* Os2Sb (Pnma), (100) surface: ML-r²SCAN r²SCAN ΔE<sub>ads</sub>(H) -0.58 eV
* cubic Al4 Ca3 Hf1 Ir8 (Pm-3m, cubic): ML-r2SCAN, quasi-harmonic to first order r2SCAN-calculated average linear thermal expansivity at T = 300 K 8.8 ppm/°C